# Properties predicted by machine learning (not simulated directly)

[ML-DFT (r2SCAN)] Mg2Ti2Zr (space group I4/mmm): ρλ product along the best axis = 14 ×10⁻¹⁶ Ω m²